crystal & symmetry & functional & estimated bandgap [eV] \\
\hline
C18H15ClO4 & #4 & ML-HSE06 & 3.78 \\